Machine-learning estimates, not calculations

1. K (110) (Im-3m) on top of Ca$_{2}$Si (011) (Pnma): ML-estimated r²SCAN+rVV10 (remark: this method failed a lab check: work of separation) interfacial work of separation 0.47 J/m2
2. Pm-3m AuZn(110) on I4/mcm W5Si3(100): ML-estimated r²SCAN+rVV10 interfacial work of separation 2.55 J/m2
3. Ti$_{3}$AlC (100) (Pm-3m) on top of NdMg$_{2}$ (100) (Fd-3m): ML-estimated r²SCAN+rVV10 interfacial work of separation 2.42 J/m2
4. Re (10-10) (P6$_{3}$/mmc) on top of BaCO$_{3}$ (100) (Pnma): ML-estimated r²SCAN+rVV10 (remark: this method failed a lab check: work of separation) interfacial work of separation 1.08 J/m2
5. Os(0001) on MgTiO3(0001) (ilmenite structure): ML-estimated r²SCAN+rVV10 (remark: this method failed a lab check: a work of adhesion's change between two substrates) interfacial work of separation 0.91 J/m2
6. YGa$_{2}$ (10-11) (P6/mmm) on top of InS (010) (Pnnm): ML-estimated r²SCAN+rVV10 (remark: this method failed a lab check: work of separation) interfacial work of separation 1.58 J/m2
7. Re (0001) on a WSi$_{2}$ (001) substrate: ML-estimated r²SCAN+rVV10 (remark: this method has passed no lab check, and failed one on pairs that react) interfacial work of separation 4.67 J/m2
8. Cu (100) (Fm-3m) on top of ScGe (001) (Cmcm): ML-estimated r²SCAN+rVV10 interfacial work of separation 2.47 J/m2
9. Ta (110) (Im-3m) on top of ScAl$_{3}$ (110) (Pm-3m): ML-estimated r²SCAN+rVV10 interfacial work of separation 3.52 J/m2
10. TiSi (110) (Pnma) on top of Ca$_{2}$Sn (100) (Pnma): ML-estimated r²SCAN+rVV10 (remark: this method failed a lab check: work of separation) interfacial work of separation 1.47 J/m2
11. TiRe (100) (Pm-3m) on top of GaN (10-10) (P6$_{3}$mc): ML-estimated r²SCAN+rVV10 (remark: this method failed a lab check: work of separation) interfacial work of separation 2.99 J/m2
12. Ca (001) on a Na$_{2}$O (110) substrate: ML-estimated r²SCAN+rVV10 (remark: this method failed a lab check: a work of adhesion's change between two substrates) interfacial work of separation 1.01 J/m2
13. TiTc (111) (Pm-3m) on top of CaF$_{2}$ (111) (Fm-3m): ML-estimated r²SCAN+rVV10 (remark: this method failed a lab check: work of separation) interfacial work of separation 0.69 J/m2
14. Sc$_{2}$O$_{3}$ (100) (Ia-3) on top of Ag$_{2}$BaSnS$_{4}$ (001) (I222): ML-estimated r²SCAN+rVV10 interfacial work of separation 1.13 J/m2
15. Zr (10-10) (P6$_{3}$/mmc) on top of Nb$_{3}$Al$_{2}$C (100) (P4$_{1}$32): ML-estimated r²SCAN+rVV10 interfacial work of separation 4.5 J/m2
16. GaSb (111)A (F-43m) on top of RbSmSe$_{2}$ (0001) (R-3m): ML-estimated r²SCAN+rVV10 interfacial work of separation 0.3 J/m2
17. PdSi (111) (Pnma) on top of RbDyO$_{2}$ (10-11) (R-3m): ML-estimated r²SCAN+rVV10 (remark: this method failed a lab check: work of separation) interfacial work of separation 1.57 J/m2
18. Mg (0001) on a Re-terminated ReB$_{2}$ (0001) substrate: ML-estimated r²SCAN+rVV10 (remark: this method has passed no lab check, and failed one on pairs that react) interfacial work of separation 2.8 J/m2
19. R-3m RbLuO2(0001) on Pnnm OsSb2(110): ML-estimated r²SCAN+rVV10 interfacial work of separation 0.46 J/m2
20. Pnna BiNbO4(110) on C2/m ZnV2O6(001): ML-estimated r²SCAN+rVV10 interfacial work of separation 1.11 J/m2
21. BiTi$_{8}$O$_{7}$ (010) (Cmmm) on top of SiS$_{2}$ (010) (Ibam): ML-estimated r²SCAN+rVV10 (remark: this method failed a lab check: work of separation) interfacial work of separation 0.6 J/m2
22. TaAs$_{2}$ (20-1) (C2/m) on top of Co$_{2}$MnSi (111) (Fm-3m): ML-estimated r²SCAN+rVV10 interfacial work of separation 3.08 J/m2
23. Nb$_{5}$Te$_{4}$ (110) (I4/m) on top of Ni$_{2}$Si (100) (Pnma): ML-estimated r²SCAN+rVV10 interfacial work of separation 2.02 J/m2
24. LuIr$_{2}$ (110) (Fd-3m) on top of Hf$_{5}$Te$_{4}$ (110) (I4/m): ML-estimated r²SCAN+rVV10 interfacial work of separation 2.58 J/m2